ScAl$_{2}$N$_{3}$ [Cmc2$_{1}$] was studied in ML-HSE06 with spin-orbit coupling where it matters, averaged at 300 K, where its HSE06 mean hole effective mass m$_{h}$* equals 1.75 m_e.

CaLu$_{2}$H$_{4}$O$_{2}$ [P$\bar{3}$m1] was studied in ML-r2SCAN, averaged at 300 K, over all directions, where its average hole effective mass equals 0.41 m_e.

Within ML-r2SCAN+U, Cs2Ag2GeF6 [C2/m] is found to have an effective hole mass of 1.81 m_e.

Within ML-DFT (r2SCAN), RbAgF$_{2}$ [C2/m] is found to have an effective hole mass of 4.2 m_e.